Neural-network predictions for possibly hypothetical materials (not calculations).

MoAl₅ on top of InGaAs₂(001)
functional: ML-r²SCAN with HSE06 band edges
remark: this method failed a lab check
electron barrier height: -0.18 eV

Sr₅Hf₆Cu₉Pd₁₀ intermetallic (Pmmm)
functional: ML-r²SCAN
G: 36.5 GPa

chromium nitride (Immm), vacancy on the N sublattice
functional: ML-r²SCAN with HSE06 band edges
remark: further charges may be stable
donor level (+/0) above E_v: 1.30 eV

amorphous Si40La31Al22Ta7 oxide
functional: an ML model of a learned potential
ρ: 4.24 g cm⁻³

Li2Ti8Be14CdO32 (P4322), Be migration by the interstitial mechanism, charge: 2, path: the easiest
functional: ML-r²SCAN on a learned potential's paths
migration barrier E_m: 0.96 eV

AuV2O6 (Pmm2)
functional: ML-r²SCAN+U+rVV10
effective mass (holes): 2.65 m_0

amorphous Zr0.8Mg0.2O1.8 on GaN
functional: ML-r²SCAN with hybrid band edges
remark: a learned potential made the glass; this method failed a lab check
ΔE_c (insulator relative to the semiconductor): 1.46 eV

zirconium neptunium oxide (ZrNp₂O₆) (Immm)
functional: ML-r²SCAN
predicted electronic band gap: 0.93 eV

chromium niobium telluride (CrNb₄Te₈) (P6₃/mmc)
functional: ML-r²SCAN
remark: without LO-TO splitting
top zone-centre optical mode: 256 1/cm

sodium thallium tin fluoride (NaTlSnF₆) (P3̄1c)
functional: ML-r²SCAN
effective mass (holes): 1.46 m_0

cubic MgAu(110) contact on tetragonal HfO₂(100), coincidence cell 2
functional: ML-r²SCAN+rVV10 with HSE06 band edges
remark: this method failed a lab check
electron barrier height: 1.91 eV

orthorhombic Cu₃Sn(001) contact on monoclinic NdS₂(100)
functional: ML-r²SCAN+rVV10 with HSE06 band edges
remark: this method failed a lab check; 4f levels left out
electron barrier height: -0.26 eV

RaBe2Si2O7 (P42mc)
functional: ML-r²SCAN
effective mass (holes): 4.0 m_0

BaSrLuBiO6 (P21)
functional: ML-r²SCAN, without spin-orbit coupling, over all directions
conduction-band effective mass: 0.56 m_0

CaCo2 (Fd-3m)
functional: ML-r²SCAN
predicted electronic band gap: 0.00 eV

AlP₀.₅As₀.₅/In₀.₀₆₂₅Ga₀.₉₃₇₅As₀.₄₃₇₅P₀.₅₆₂₅ on a (110) Ge substrate
functional: ML-HSE06 with spin–orbit coupling
remark: this method failed a lab check
conduction band offset E_c(second layer) − E_c(first layer): 0.19 eV

Bi2VO4(SbO4) (I-4m2)
functional: ML-r²SCAN
remark: without LO-TO splitting
top zone-centre optical mode: 879 1/cm

a-Al₂O₃ with a crystalline Hf₃NbN₄ metal gate
functional: ML-r²SCAN
remark: a learned potential made the glass
W_sep (unrelaxed): 0.99 J m⁻²

zirconium tantalum boride (ZrTaB₄) (Immm)
functional: ML-r²SCAN
plasma frequency ω_p: 7.27 eV

lead lanthanum bromide (PbLa₂Br₈) (C2/m)
functional: ML-r²SCAN
r2SCAN electronic dielectric constant: 4.29

potassium osmium nitride (K₃OsN₃) (Cmcm)
functional: ML-r²SCAN
predicted electronic band gap: 2.46 eV

VB₂ on top of ZnO(0001̄)
functional: ML-r²SCAN with HSE06 band edges
remark: this method failed a lab check
electron barrier height: -0.06 eV

NiPCl6 (R-3)
functional: ML-r²SCAN
remark: without LO-TO splitting
top zone-centre optical mode: 452 1/cm

Zr on ZnO(0001)
functional: ML-r²SCAN with HSE06 band edges
remark: this method failed a lab check
electron barrier height: 0.02 eV